Estimates for ideal, clean interfaces

{"formula": "Cmcm TaB(010) on P63/m Nb3S4(10-10)", "xc": "ML-estimated r²SCAN+rVV10", "work of separation [J/m^2]": 3.12}
{"formula": "hexagonal Nb2AlC(0001) on cubic Ir(110)", "xc": "ML-estimated r²SCAN+rVV10", "work of separation [J/m^2]": 6.62}